Estimates, from a fitted model

# ML-estimated fundamental band gap [electron-volts]; ML-estimated bulk modulus B [GPa]; ML-estimated thermal conductivity k [W/(m K)]; ML-estimated Young's modulus [GPa]; ML-estimated linear thermal expansion coefficient [ppm/°C]
SrYAsO₅, 5.04 97 2.44 123 9
Sc₃BrO₄, 5.12 113 6.2 146 10
Sr₆Fe₀.₉₈Co₀.₀₂Y₂N₇, 0.89 78 2.24 93 13
Fe₆O₁₆Ru₂Si₃, 1.43 153 3.90 149 7.5
CsPbI0.6Br2.4, 2.28 14.1 0.238 18.7 32
Sr₃InAs₃, 1.00 43.1 1.21 63 15
Sr₀.₉₈Ba₀.₀₂Se, 3.92 46.7 6.1 71 15
CsIn₅Ge₂Te₆S₆, 1.79 24.4 0.59 33.2 12
SrSm₀.₂La₀.₈PO₅, 6.82 106 2.02 124 11
Tl6Li(AsS5)2, 1.87 24.7 0.443 23.9 23
orthorhombic TlLu₂Ag₃Se₅ (#63), 1.48 53 0.51 59 15
BiI₀.₇Cl₀.₃O, 1.85 41.6 0.92 55 21
Sr₂PtN₂, 0.78 79 3.70 104 16
ScAgTe2, 0.79 46.8 1.00 54 16
BaSrZn0.9Mg0.1WO6, 3.61 134 2.16 155 11
Bi3.8Sb0.2Si3O12, 4.30 70 2.66 116 6.9
CsSn₀.₉₁Te₀.₀₉Br₃, 1.68 16.1 0.394 20.3 29
SiBCNH₃F₀.₂Cl₂.₈, 5.52 9.4 1.87 13.7 27
Er(BrO₃)₃, 5.08 35.6 1.52 48.2 33
Cs₂WO₁.₃₅Cl₄.₆₅, 1.32 13.6 0.58 17.3 34
orthorhombic BaZn₂Ga₂O₆ (#19), 3.74 99 3.01 117 9
PH9GaC3I3, 3.52 9.0 1.45 11.1 28
tetragonal TiAg₃O₄ (#91), 1.76 95 1.24 53 14
Mo₀.₄₆W₀.₅₄S₂, 2.02 55 78 99 7.2
monoclinic K₅SnBi₂.₈₅P₀.₁₅ (#14), 0.28 16.9 0.61 20.1 30
Fm-3m PbSe0.6S0.4, 0.26 52 1.42 70 20
Gd₂IrZnO₆, 1.10 173 3.65 147 8
NaB₃Sb₂S₁₀, 2.43 20.2 1.25 30.5 19
Ba4TiIrO8, 0.79 108 1.23 124 12
ReNa₅IO₅, 2.48 32.2 1.36 46.4 28
Mo₀.₈W₀.₂O₃, 2.71 49.0 3.83 93 15
Cs₂Ag₂SiS₄, 3.25 22.0 0.451 27.4 24